# Output of a DFT surrogate (not calculations)

crystal & method & remark & estimated Tauc gap [eV] \\
\hline
HfLaYON glass (27.4 at.% Hf, 6.4 at.% La, 3.8 at.% Y, 47.5 at.% O and 15 at.% N) & ML-r2SCAN with HSE06's shift & a learned potential made the glass; this method failed a lab check & 3.8 \\